At the ML-r²SCAN level, NbReSb (P-62m) shows a K of 188 GPa.
According to ML-r²SCAN, O<sub>7</sub>PbPdW<sub>2</sub> (No. 12) has a K of 78 GPa.
At the ML-r²SCAN level, O<sub>8</sub>TeTi<sub>3</sub> (No. 1) shows a K of 59 GPa.
At the ML-r²SCAN level, MgAl11Cu15PdPt3 (Cm) shows a K of 148 GPa.